Rough figures, taken from calculations and perturbed at random

S on O's site next to Ta on Hf's site in monoclinic HfO2 (P21/c) was studied in approximate HSE06 (remark: a level of S_O–Ta_Hf may be missing), where its neutral complex dissociation energy equals 0.18 eV. Palladium migration by the interstitial mechanism in SiC (P63mc) (4H, charge 0) was studied in approximate r2SCAN, where its rate-limiting migration barrier (within the (0 0 1) plane) equals 0.71 eV.